Estimates for ideal, clean interfaces

{"compound": "cubic RhSi(110)/cubic CsPbF3(100) junction", "method": "ML-predicted r²SCAN+rVV10", "remark": "this method failed a lab check: work of separation", "interfacial work of separation [J/m2]": 0.67}
{"compound": "body-centered cubic Li(110)/monoclinic Cu6Sn5(001) junction", "method": "ML-predicted r²SCAN+rVV10", "interfacial work of separation [J/m2]": 1.99}
{"compound": "Pm-3m Ni3Si(100) on P6422 TaSi2(10-10)", "method": "ML-predicted r²SCAN+rVV10", "interfacial work of separation [J/m2]": 4.8}
{"compound": "CaF2-type NiSi2(111)/monoclinic Hf2Te(001) junction", "method": "ML-predicted r²SCAN+rVV10", "interfacial work of separation [J/m2]": 1.45}